Rough figures, taken from calculations and perturbed at random

## zinc-blende ZnSe, germanium diffusing interstitially, charge state +2
approximate r2SCAN results
three-dimensional migration energy: 0.82 eV

## cubic Sc2O3 (Ia-3), interstitial H next to interstitial H
approximate HSE06 results
complex binding energy for (H_{i}-H_{i}) (q = +2) formed from H_{i} (q = +1) + H_{i} (q = +1) (> 0 is attractive): -0.27 eV

## hafnon (HfSiO4), oxygen–hafnium divacancy (VO–VHf)
approximate HSE06 results
complex binding energy for (V_{Hf}-V_{O}) (q = 0) formed from V_{Hf} (q = -2) + V_{O} (q = +2) (> 0 is attractive): 3.1 eV

## c-BN, magnesium-carbon pair (MgB–CB)
approximate HSE06 results
transition level (0/2-) above Ev: 5.68 eV

## θ-Al2O3, nitrogen-fluorine pair (NO–FO)
approximate HSE06 results
double donor level (2+/+) above Ev: 0.74 eV

## 2H-AlN, scandium-carbon pair (ScAl–CN)
approximate HSE06 results
complex binding energy for (C_{N}-Sc_{Al}) (q = -1) formed from C_{N} (q = -1) + Sc_{Al} (q = 0) (> 0 is attractive): 0.35 eV

## rock-salt TaC, oxygen diffusing interstitially
approximate r2SCAN results
three-dimensional migration energy: 0.92 eV

## monoclinic Ga2O3, lithium-chlorine pair (LiGa–ClO)
approximate HSE06 results
remark: the host may rearrange around Cl_O–Li_Ga(+2)
complex binding energy for (Cl_{O}-Li_{Ga}) (q = +2) formed from Cl_{O} (q = +1) + Li_{Ga} (q = +1) (> 0 is attractive): 1.05 eV

## hafnium zirconium oxide HfZrO4 (Pc), hydrogen-yttrium pair (H_{i}–Y_{Hf}), an ordered alloy
approximate HSE06 results
complex binding energy for (Y_{Hf}-H_{i}) (q = 0) formed from Y_{Hf} (q = -1) + H_{i} (q = +1) (> 0 is attractive): -0.41 eV

## SrTiO3 (I4/mcm), Hf migration by the interstitial mechanism, tetragonal, charge +4
approximate r2SCAN results
three-dimensional migration energy: 3.01 eV

## α-quartz GeO2, gold diffusing interstitially, charge state +1
approximate r2SCAN results
Em along [0 0 1]: 0.93 eV

## rhombohedral LaAlO3, vacancy-nitrogen pair (VLa–NO)
approximate HSE06 results
double donor level (2+/+) above Ev: 1.67 eV

## bixbyite In2O3 (Ia-3), hafnium-carbon pair (HfIn–CO)
approximate HSE06 results
remark: C_O–Hf_In(+7) may not be converged; C_O(+6) may not be converged
complex binding energy for Fermi level at the host's own trapped hole's level (> 0 is attractive): -2.67 eV

## baddeleyite-type HfO2, yttrium-barium pair (YHf–BaHf)
approximate HSE06 results
remark: Ba_Hf–Y_Hf(-1) has rearranged away from the named sites; the host may rearrange around Ba_Hf–Y_Hf(-1)
transition level (-/3-) above Ev: 1.41 eV

## C (Fd-3m), Al on C's site next to interstitial C
approximate HSE06 results
remark: the host may rearrange around Al_C–C_i(-3)
triple acceptor level (2-/3-) above Ev: 5.01 eV

## c-Si, sulfur-platinum pair (SSi–PtSi)
approximate HSE06 results
complex binding energy for (Pt_{Si}-S_{Si}) (q = +1) formed from Pt_{Si} (q = 0) + S_{Si} (q = +1) (> 0 is attractive): 1.73 eV